Predictions of a model fitted to DFT for known or invented materials

Calculations on CuZn(110) in contact with NaTaO$_{3}$(120) with ML-r²SCAN+rVV10 with HSE06 band edges yield an electron barrier height of 0.1 eV.

Calculations on HfO$_{2}$ with a Be$_{3}$Hf overlayer, interfacial oxygen 7 nm⁻² with ML-r2SCAN meta-GGA (remark: a learned potential made the glass) yield an unrelaxed W$_{ad}$ of 3.2 J m-2.

Calculations on trigonal Lu$_{4}$Ca$_{5}$Fr$_{3}$Sb$_{3}$O$_{20}$ [P31c] with ML-r2SCAN meta-GGA yield a bulk modulus B of 90 GPa.

With ML-HSE06 hybrid DFT, we obtain for monoclinic Rb$_{2}$Te$_{2}$O$_{5}$ [P2$_{1}$/c] an estimated E$_{g}$ of 4.1 eV.

With ML-r²SCAN+rVV10, we obtain for two-layer CuI(OH) (remark: this method failed a lab check) an interfacial work of separation of 0.35 J m-2.

Calculations on Au(111) on NaF(001) (rock salt structure) with ML-r²SCAN+rVV10 with HSE06 band edges yield an electron barrier height of 5.0 eV.

Calculations on orthorhombic AlBeSbTe [Pmn2$_{1}$] (temperature: 300) with ML-r2SCAN meta-GGA yield a r2SCAN-BTE orientationally averaged lattice thermal conductivity at 300 K in the isotopically pure limit of 40 W/mK.

Calculations on RbInSe2 [I-42d] with ML-r2SCAN meta-GGA yield an electronic dielectric constant of 4.8.